Estimates for ideal, clean interfaces

| Compound | Method | Remark | Work of separation [J/m²] |
|---|---|---|---|
| Cmcm TaB(001) on I4/mmm Na2HgO2(001) | estimated r2SCAN+rVV10 | this method failed a lab check: work of separation | 2.44 |
| TmAu(110) (Pm-3m)/KDyS2(10-14) (R-3m) | estimated r2SCAN+rVV10 | this method failed a lab check: work of separation | 1.25 |
| Ti3AlN(100) (Pm-3m)/BaBr2(001) (Pnma) | estimated r2SCAN+rVV10 | this method failed a lab check: work of separation | 0.74 |
| Pm-3n V3Ge(110) on F-43m InSb(100) | estimated r2SCAN+rVV10 | this method failed a lab check: work of separation | 2.95 |
| ZrPtGe(001) (Pnma)/Ti2O(0001) (P-3m1) | estimated r2SCAN+rVV10 | - | 4.53 |
| P21/m TaSe3(10-1) on P63/mmc Tm(0001) | estimated r2SCAN+rVV10 | - | 3 |
| Ni2Si(100) (Pnma)/TaO2(110) (P42/mnm) | estimated r2SCAN+rVV10 | - | 1.99 |
| YRh2(111) (Fd-3m)/HoTl(111) (Pm-3m) | estimated r2SCAN+rVV10 | - | 3.53 |
| Pd(111) coating on Hf-terminated orthorhombic perovskite-structured SrHfO3(010) | estimated r2SCAN+rVV10 | this method failed a lab check: a work of adhesion's change between two substrates | 1.47 |
| Li3PO4(101) (Pnma)/ZnSnAs2(100) (I-42d) | estimated r2SCAN+rVV10 | - | 0.69 |
| ThGe(100) (Fm-3m)/PdGa(100) (P213) | estimated r2SCAN+rVV10 | - | 2.01 |
| TbHg(110) (Pm-3m)/Zr(10-11) (P63/mmc) | estimated r2SCAN+rVV10 | - | 2.74 |